Approximate values from a learned model for real and hypothetical materials (not simulated directly).

SrCaGdYCo₂O₈ [P1] by ML-r2SCAN+U => energy separation to the next conduction band of the same spin 0.2 eV
Ta₂Ag₄Hg₂TeS₇ [P6₃/mmc] by ML-r2SCAN+rVV10 => ρ 6.6 g/cm³
Ti₂CoZn [C2/m] by ML-r2SCAN => C13 83 GPa
Ca11Al14O32 [C2] by ML-r2SCAN with spin–orbit coupling => band gap Eg including spin-orbit coupling (r2SCAN) 3.6 eV
Sc₂TlC₂ [R3̄m] by ML-r2SCAN => density of states at the Fermi level 0.38 per eV per atom
Nb₂Rh₅Co₅ [Pmmm] by ML-r2SCAN => solar absorptance at zero transmittance 34 %
Mg₃Ni₂PdIn₃ [P6̄2m] by ML-r2SCAN => R(550 nm) 55 %
SrPd₂Al₈ [C2/m] by ML-r2SCAN => unscreened Drude plasma energy 4.5 eV